Estimates, from a fitted model

For each compound: ML-estimated fundamental gap [eV]; ML-estimated rigidity [gigapascals]
Sr<sub>2</sub>KFeCu<sub>2</sub>O<sub>7</sub>: 1.1, 52
Se<sub>2</sub>Rb<sub>0.9</sub>Tl<sub>0.1</sub>Yb: 1.8, 19.5
Hf<sub>3</sub>Zn<sub>3</sub>C<sub>5</sub>: 1.1, 106
AlSb<sub>0.1</sub>Ta<sub>0.9</sub>O<sub>4</sub>: 4.8, 107
InAs0.87P0.13: 0.47, 29.3
SbTe<sub>3</sub>: 0.48, 14.9
Li<sub>1.33</sub>Mn<sub>3</sub>Ni<sub>1.67</sub>O<sub>8</sub>: 1.5, 67
Ba3Se3ClO8: 4.5, 22.1